Q: What does ML-r²SCAN+rVV10 give for Zr9V3Zn24Cr4Se8 (#121)?
A: The wavelength of the reflectance dip is 469 nm.

Q: What does ML-r²SCAN give for the Mn-Zn-Ga-Pd compound MnZnGaPd (#12)?
A: The longitudinal acoustic velocity is 4.51 km s⁻¹.